Output of a DFT surrogate for known or invented materials (not simulated directly)

formula & space group & case & method & remark & result \\
\hline
SnCdCu$_{2}$Se$_{2}$S$_{2}$ & Fmm2, orthorhombic & $\mathrm{Al_{Sn}}$ & ML-DFT-HSE06 & further charges may be stable & acceptor ionization energy (0/-) 0.04 eV \\
FeP$_{2}$ (010) on top of Li$_{2}$CN$_{2}$ (101) & - & - & ML-r2SCAN+rVV10 with HSE06 band edges & - & valence band discontinuity ΔE$_{v}$ (positive if higher in the film) 0.46 eV \\
HgMg$_{3}$S$_{4}$ & P$\bar{4}$3m, cubic & $\mathrm{Be_{i}}$ & an ML model of the study of a defect (r2SCAN, against HSE06's band edges, with one trapped carrier's self-interaction removed) & further charges may be stable & E$_{form}$ (mid-gap Fermi level, growth conditions favoring the defect) 1.51 eV \\
Sc$_{2}$Se$_{3}$ & Fddd, orthorhombic & $\mathrm{Hf_{Sc}}$ & ML-r2SCAN with HSE06 band edges & further charges may be stable & (+/0) level relative to the valence band maximum 1.44 eV \\
amorphous SiO$_{2}$/HfO$_{2}$ interface modified by an oxide layer of 50 at.% Al and 50 at.% Yb on a cation basis & - & - & ML-DFT-r2SCAN & a learned potential made the glass; this method failed a lab check; the HfO2 is largely crystalline & V$_{th}$ shift -0.084 V \\
interface of InGaSb (In content 25%) with InAs, coherently strained to (001)-oriented In$_{0.375}$Al$_{0.625}$Sb & - & - & ML-HSE06 + spin-orbit coupling & this method failed a lab check & valence band discontinuity ΔE$_{v}$ (positive if higher in the first layer) 0.43 eV \\
VBaKO$_{4}$ & R$\bar{3}$, rhombohedral & $\mathrm{Vac_{O}}^{0}$, O-rich & ML-r2SCAN+U & - & energy of formation 5.53 eV \\
WGa$_{2}$/InAlAs$_{2}$ (110) interface & - & - & ML-DFT-r2SCAN & - & interfacial energy γ 1.10 J m⁻² \\
InGaAs2 & P-4m2 & Mg on Ga's site & ML-r2SCAN+rVV10 with HSE06 band edges & further charges may be stable & acceptor ionization energy (0/-) 0.01 eV \\
I-42d AgGaSe2(110) on C2/c BiVO4(010) & - & - & ML-r2SCAN+rVV10 with HSE06 band edges & - & valence band discontinuity ΔE$_{v}$ (positive if higher in the film) 2.09 eV \\
Al$_{2}$O$_{3}$/Sc$_{2}$O$_{3}$/Ta$_{2}$O$_{5}$-doped SiO$_{2}$ glass (9 mol% Al$_{2}$O$_{3}$, 8.4 mol% Sc$_{2}$O$_{3}$ and 3 mol% Ta$_{2}$O$_{5}$) & - & - & ML-DFT-HSE06 & a learned potential made the glass & predicted band gap including tail states 5.57 eV \\
Cu10Zn2Sb4S13 & I-42m & (116) surface & ML-DFT-r2SCAN & - & r²SCAN ΔE$_{ads}$(H) -0.26 eV \\